Estimated by a model fitted to DFT

Q: What does surrogate r2SCAN+rVV10 give for Pt(111) on La2SiO5(−101) (X1 oxyorthosilicate structure) (remark: this method failed a lab check: a work of adhesion's change between two substrates)?
A: The work of separation is 1.17 J/m².

Q: What does surrogate r2SCAN+rVV10 give for P6$_{3}$/mmc PtSn(10$\bar{1}$1) on an Im$\bar{3}$m vanadium(110) substrate?
A: The work of separation is 3.69 J/m².